A fitted model's guesses for real and hypothetical materials (not first-principles results):

Compound	Symmetry	System	Functional	Result
HfTi3Se	Pnma	-	ML-DFT (r2SCAN)	largest intraband plasma frequency 2.38 eV
La3BeSbS7	P63	-	ML-DFT (r2SCAN)	hydrostatic pressure coefficient of the energy gap -86 meV/GPa
Nd3Ga5RuO14	P-1	-	ML-r²SCAN and HSE06	frequency of the strongest IR mode 488 cm-1
CsSbSe2	F-43m	at 300 K	ML-r²SCAN+rVV10	lattice contribution to the thermal conductivity 0.41 W/(m K)